Machine-learning estimates, not calculations

## monoclinic HfO2, nearest-neighbor pair of a Be interstitial and Nb replacing a Hf atom
ML-HSE06 results
remark: shallow levels aren't counted
ε(-1/-2) above the valence band maximum: 5.61 eV